Estimated by a model fitted to DFT

crystal  space group  case  functional  result
4H-SiC  -  Au_Si-V_C complex  ML-predicted HSE06  fixed-charge binding energy (q = -1) 3.97 eV
β-Ga2O3  C2/m  one I atom in place of a host O atom and interstitial C on neighbouring sites  ML-estimated HSE06  energy gain upon I_O(+1) + C_i(+2) → I_O–C_i(+3) -0.9 eV